formula & functional & electron Schottky barrier [eV] \\
\hline
Cd (0001)/BaO-terminated BaZrO$_3$ (001) (cubic perovskite structure) stack & ML-r²SCAN+rVV10 with HSE06 band edges & 1.84 \\